Estimated by a model fitted to DFT

{"compound": "film of Ni3Ge(110) on GaAs(110)", "method": "estimated r2SCAN+rVV10", "remark": "this method failed a lab check: work of separation", "work per unit area to separate the interface into two free surfaces [J/m^2]": 2.79}
{"compound": "film of Ga3PO7(11-20) on CoF2(100)", "method": "estimated r2SCAN+rVV10", "work per unit area to separate the interface into two free surfaces [J/m^2]": 1.26}
{"compound": "film of CaMoO4(001) on K2PdCl4(001)", "method": "estimated r2SCAN+rVV10", "work per unit area to separate the interface into two free surfaces [J/m^2]": 0.23}
{"compound": "Ta(110) on a SiO2(100) (rutile type) substrate", "method": "estimated r2SCAN+rVV10", "remark": "this method failed a lab check: a work of adhesion's change between two substrates", "reversible work per unit area to separate the interface into two free surfaces [J/m^2]": 1.37}
{"compound": "film of Ag(111) on VTc(111)", "method": "estimated r2SCAN+rVV10", "work per unit area to separate the interface into two free surfaces [J/m^2]": 2.73}
{"compound": "film of CoSn2(101) on Sn(110)", "method": "estimated r2SCAN+rVV10", "work per unit area to separate the interface into two free surfaces [J/m^2]": 1.53}
{"compound": "film of TiSb2(112) on Sr3SiO5(110)", "method": "estimated r2SCAN+rVV10", "remark": "this method failed a lab check: work of separation", "work per unit area to separate the interface into two free surfaces [J/m^2]": 1.31}
{"compound": "film of ZrB2(11-20) on NbAs(103)", "method": "estimated r2SCAN+rVV10", "work per unit area to separate the interface into two free surfaces [J/m^2]": 2.41}
{"compound": "film of ZrC(100) on La3TaO7(110)", "method": "estimated r2SCAN+rVV10", "remark": "this method failed a lab check: work of separation", "work per unit area to separate the interface into two free surfaces [J/m^2]": 1.25}
{"compound": "film of YH2(111) on BaMoO4(101)", "method": "estimated r2SCAN+rVV10", "remark": "this method failed a lab check: work of separation", "work per unit area to separate the interface into two free surfaces [J/m^2]": 0.66}
{"compound": "Fddd TiSi2(010) on R-3 CaSnO3(01-12)", "method": "estimated r2SCAN+rVV10", "remark": "this method failed a lab check: work of separation", "work per unit area to separate the interface into two free surfaces [J/m^2]": 1.81}
{"compound": "film of Rh(100) on Pt2Si(101)", "method": "estimated r2SCAN+rVV10", "work per unit area to separate the interface into two free surfaces [J/m^2]": 3.62}
{"compound": "film of ZrTe5(010) on Fe(110)", "method": "estimated r2SCAN+rVV10", "work per unit area to separate the interface into two free surfaces [J/m^2]": 1.45}
{"compound": "film of Cu3NbSe4(100) on XeF2(101)", "method": "estimated r2SCAN+rVV10", "work per unit area to separate the interface into two free surfaces [J/m^2]": 0.42}
{"compound": "La(001) on Pd2Si(11−21) (Fe2P structure)", "method": "estimated r2SCAN+rVV10", "remark": "this method has passed no lab check, and failed one on pairs that react", "reversible work per unit area to separate the interface into two free surfaces [J/m^2]": 2.77}
{"compound": "Pm-3m YbPd(110) on P63/mmc WSe2(0001)", "method": "estimated r2SCAN+rVV10", "remark": "this method failed a lab check: work of separation", "work per unit area to separate the interface into two free surfaces [J/m^2]": 1.01}
{"compound": "film of LuRh2(100) on Cu6Sn5(001)", "method": "estimated r2SCAN+rVV10", "work per unit area to separate the interface into two free surfaces [J/m^2]": 3.35}
{"compound": "Sr(001) on a rock salt-type KCl(110) substrate", "method": "estimated r2SCAN+rVV10", "remark": "this method failed a lab check: a work of adhesion's change between two substrates", "reversible work per unit area to separate the interface into two free surfaces [J/m^2]": 0.36}
{"compound": "film of Li2S(110) on AgAlS2(101)", "method": "estimated r2SCAN+rVV10", "work per unit area to separate the interface into two free surfaces [J/m^2]": 0.59}
{"compound": "film of Ge2As2Te5(0001) on YVO4(100)", "method": "estimated r2SCAN+rVV10", "work per unit area to separate the interface into two free surfaces [J/m^2]": 0.34}
{"compound": "film of SrSi6N8(110) on BaCu2Se2(001)", "method": "estimated r2SCAN+rVV10", "work per unit area to separate the interface into two free surfaces [J/m^2]": 1.71}
{"compound": "P42/mnm MgF2(110) on F-43m HfPdSn(100)", "method": "estimated r2SCAN+rVV10", "work per unit area to separate the interface into two free surfaces [J/m^2]": 0.81}
{"compound": "film of YbHg(110) on Sr2GeSe4(010)", "method": "estimated r2SCAN+rVV10", "remark": "this method failed a lab check: work of separation", "work per unit area to separate the interface into two free surfaces [J/m^2]": 1.38}
{"compound": "film of TaAs(101) on Ru(10-10)", "method": "estimated r2SCAN+rVV10", "work per unit area to separate the interface into two free surfaces [J/m^2]": 4.33}